Machine-learning estimates, not calculations

At the ML-predicted r²SCAN+rVV10 level, 4H silicon carbide (0001)B on Fddd silver selenate (001) shows an ideal work of separation (W_sep) of 2.39 J/m².
According to ML-predicted r²SCAN+rVV10, P63/mmc Ti2AlN(10-10) on I41/amd yttrium phosphate (100) (remark: this method failed a lab check: work of separation) has an ideal work of separation (W_sep) of 0.63 J/m².
According to ML-predicted r²SCAN+rVV10, F-43m gallium arsenide (100) on P-3m1 magnesium antimonide (0001) has an ideal work of separation (W_sep) of 1.13 J/m².
At the ML-predicted r²SCAN+rVV10 level, Co(0001) on KMgF3(110) (cubic perovskite structure) (remark: this method failed a lab check: a work of adhesion's change between two substrates) shows a separation work of 0.52 J/m².